Surrogate-model predictions

Cmcm ScSi(010) on P21/m NbSe3(10-1); ML-predicted r2SCAN+rVV10; work of separation 1.33 J/m2
BAsO4(100) [I-4] grown on PtS(001) [P4_2/mmc]; ML-predicted r2SCAN+rVV10; work of separation 0.52 J/m2
MoSi2(001) [I4/mmm] grown on AgGaS2(103) [I-42d]; ML-predicted r2SCAN+rVV10 (remark: this method failed a lab check: work of separation); work of separation 1.54 J/m2
In(110) [I4/mmm] grown on Ga4GeO8(001) [C2/m]; ML-predicted r2SCAN+rVV10 (remark: this method failed a lab check: work of separation); work of separation 0.94 J/m2
ZrN(100) [Fm-3m] grown on K2MgH4(001) [I4/mmm]; ML-predicted r2SCAN+rVV10 (remark: this method failed a lab check: work of separation); work of separation 0.56 J/m2
NiS(11-20) [R3m] grown on Si(110) [Fd-3m]; ML-predicted r2SCAN+rVV10 (remark: this method failed a lab check: work of separation); work of separation 2.39 J/m2
YCo5(10-10) [P6/mmm] grown on Hf2Si(211) [I4/mcm]; ML-predicted r2SCAN+rVV10; work of separation 4.58 J/m2
LaYO3(100) [Pnma] grown on CaHCl(001) [P4/nmm]; ML-predicted r2SCAN+rVV10; work of separation 0.39 J/m2
LiPd(10-11) [P-6m2] grown on Fe2B(001) [I4/mcm]; ML-predicted r2SCAN+rVV10; work of separation 3.55 J/m2
HfTe5(021) [Cmcm] grown on TlF(001) [Pbcm]; ML-predicted r2SCAN+rVV10 (remark: this method failed a lab check: work of separation); work of separation 0.26 J/m2
P-6m2 WC(11-20) on F-43m CuI(110); ML-predicted r2SCAN+rVV10 (remark: this method failed a lab check: work of separation); work of separation 1.52 J/m2
NbO(100) [Pm-3m] grown on LiF(100) [Fm-3m]; ML-predicted r2SCAN+rVV10 (remark: this method failed a lab check: work of separation); work of separation 0.62 J/m2